# Predictions of a model fitted to DFT for materials that may not exist

1. triclinic Al₂₇As₂₅N₂ (P1): ML-r2SCAN+SOC k-linear spin-splitting coefficient of the valence band 0.102 eV Å
2. orthorhombic Rb₂AgCuCl₄ (Fddd): ML-r2SCAN+SOC k-linear spin-splitting coefficient of the valence band 0.000 eV Å